Pnma IrSi(101) on F-43m LiZnN(110) by ML-r2SCAN+rVV10 (remark: this method failed a lab check) → work of separation 2.48 J m⁻²
LiCl(100) on a rhombohedral InSe(0001) substrate by ML-r2SCAN+rVV10 (remark: this method failed a lab check) → work of separation 0.21 J m⁻²
CuAl(11-2) on a Cs2SnCl6(110) substrate by ML-r2SCAN+rVV10 (remark: this method failed a lab check) → work of separation 0.71 J m⁻²
C2/m TaSb2(10-1) on F-43m ScNiSb(110) by ML-r2SCAN+rVV10 (remark: this method failed a lab check) → work of separation 1.47 J m⁻²
SrSnO3(001) on a BaTe3(100) substrate by ML-r2SCAN+rVV10 (remark: this method failed a lab check) → work of separation 0.84 J m⁻²
Nb3Te(110) on a Ta2O5(100) substrate by ML-r2SCAN+rVV10 (remark: this method failed a lab check) → work of separation 2.64 J m⁻²
Ba3SnO(110) on a Mg(0001) substrate by ML-r2SCAN+rVV10 (remark: this method failed a lab check) → work of separation 0.60 J m⁻²
SrO(100) on a Ta2O5(110) substrate by ML-r2SCAN+rVV10 (remark: this method failed a lab check) → work of separation 1.44 J m⁻²
Ru4Si3(001) on a Sr2TiO4(001) substrate by ML-r2SCAN+rVV10 (remark: this method failed a lab check) → work of separation 1.36 J m⁻²
CdF2(110) on an YScO3(001) substrate, lattice match 2 by ML-r2SCAN+rVV10 (remark: this method failed a lab check) → work of separation 1.85 J m⁻²
Ta2C(0001) on a MnSe(100) substrate by ML-r2SCAN+rVV10 (remark: this method failed a lab check) → work of separation 2.54 J m⁻²
FeNi3(111) on a triclinic HfZrO4(001) [baddeleyite (001)] substrate by ML-r2SCAN+rVV10 (remark: this method failed a lab check) → work of separation 1.69 J m⁻²
Sn(100) on an Au(100) substrate, lattice match 3 by ML-r2SCAN+rVV10 (remark: this method failed a lab check) → work of separation 1.83 J m⁻²
SiS2(110) on a TiCoSb(110) substrate by ML-r2SCAN+rVV10 (remark: this method failed a lab check) → work of separation 0.61 J m⁻²
TaIr3(100) on a Mo(100) substrate by ML-r2SCAN+rVV10 (remark: this method failed a lab check) → work of separation 5.84 J m⁻²
Ti2O(10-10) on a Cu(110) substrate, lattice match 4 by ML-r2SCAN+rVV10 (remark: this method failed a lab check) → work of separation 3.76 J m⁻²
PtSn(10-11) on a LaRh2(110) substrate, lattice match 2 by ML-r2SCAN+rVV10 (remark: this method failed a lab check) → work of separation 3.32 J m⁻²
Fm-3m CaF2(111) on P-4m2 HgCdTe2(001) [zincblende (100)] by ML-r2SCAN+rVV10 (remark: this method failed a lab check) → work of separation 0.22 J m⁻²
ZnSnAs2(110) on a Cr2AlC(0001) substrate by ML-r2SCAN+rVV10 (remark: this method failed a lab check) → work of separation 3.06 J m⁻²
LiPb(11-20) on a Bi2Se3(0001) substrate by ML-r2SCAN+rVV10 (remark: this method failed a lab check) → work of separation 0.56 J m⁻²
Ba2ZnSb2(110) on a CoAl(100) substrate by ML-r2SCAN+rVV10 (remark: this method failed a lab check) → work of separation 2.04 J m⁻²
P-4m2 InGaAs2(112) [zincblende (110)] on C2/m Gd3BiO3(100) by ML-r2SCAN+rVV10 (remark: this method failed a lab check) → work of separation 1.02 J m⁻²
P63/mmc VP(10-10) on P63/mmc K3P(0001) by ML-r2SCAN+rVV10 (remark: this method failed a lab check) → work of separation 0.62 J m⁻²
CrB(010) on a GdNbO4(010) substrate by ML-r2SCAN+rVV10 (remark: this method failed a lab check) → work of separation 1.87 J m⁻²
I-42d SiO2(001) on C2/m As2Te3(100) by ML-r2SCAN+rVV10 (remark: this method failed a lab check) → work of separation 0.68 J m⁻²
PdAs2(110) on a HfTe2(0001) substrate by ML-r2SCAN+rVV10 (remark: this method failed a lab check) → work of separation 0.40 J m⁻²
Pm-3n V3Sb(110) on Pm-3m SrTiO3(100), fit 2 by ML-r2SCAN+rVV10 (remark: this method failed a lab check) → work of separation 3.37 J m⁻²
NbAs2(001) on a TiO2(101) [I4_1/amd] substrate by ML-r2SCAN+rVV10 (remark: this method failed a lab check) → work of separation 1.62 J m⁻²
KSmS2(10-14) on a hexagonal CdSe(10-10) substrate by ML-r2SCAN+rVV10 (remark: this method failed a lab check) → work of separation 0.54 J m⁻²
Ti5Si4(001) on a tetragonal GeO2(100) substrate by ML-r2SCAN+rVV10 (remark: this method failed a lab check) → work of separation 2.96 J m⁻²
Zn3P2(100) on a BP(111)B substrate by ML-r2SCAN+rVV10 (remark: this method failed a lab check) → work of separation 1.70 J m⁻²
NbP(001) on an In4Sn3O12(001) substrate by ML-r2SCAN+rVV10 (remark: this method failed a lab check) → work of separation 3.63 J m⁻²